ML-RPBE gives the (331) surface of ScP (space group F-43m) an adsorption energy of H by RPBE of 0.3 eV.
ML-r2SCAN meta-GGA predicts that amorphous Si38Te27Se35 (remark: a learned potential made the glass) has a static dielectric constant of 8.
ML-r2SCAN meta-GGA gives tetragonal SrAg6As2 (space group P4/mmm) a shear modulus of 21 GPa.
ML-r²SCAN+rVV10 and HSE06 predicts that orthorhombic Ba2GdInSe5 (space group Cmc21) has an electronic permittivity of 6.0.
ML-HSE06 hybrid DFT gives rhombohedral AlBr3(0001) surface (space group R-3) (from the bulk band edges) an ionization energy of 7.8 eV.
ML-r²SCAN+rVV10 gives a-Al28.8Lu7.6La3.6O60 (remark: a learned potential made the glass) a Young's modulus of 126 GPa.
ML-HSE06+SOC gives Hg0.25Cd0.75Te/Al0.625Ga0.375Sb on Al0.125Ga0.875Sb(001) (remark: this method failed a lab check) a hole barrier from the first layer into the second of -0.1 eV.
an ML model of a dielectric-dependent hybrid+SOC gives a LaGaO3/CaxPb1−xZrO3 (x = 0.5) heterostructure grown on LSAT(001) (remark: this method failed a lab check) an electron barrier from the first layer into the second of -0.3 eV.
ML-HSE06 hybrid DFT gives triclinic Cs2SiOsBr6F4 (space group P-1) a predicted band gap of 2.0 eV.
ML-r2SCAN meta-GGA predicts that triclinic LaHO (space group P-1) (300 K) has an isotopically pure lattice thermal conductivity of 9 W/(m K).
ML-r²SCAN+rVV10 with HSE06 band edges gives the NaCl(100)/CuAlSe2(101) heterojunction a valence offset (film less substrate) of -3.1 eV.
ML-r2SCAN meta-GGA gives a-Si24.2Al15.5O38N22.3 (remark: a learned potential made the glass) a predicted gap with tail states of 3.6 eV.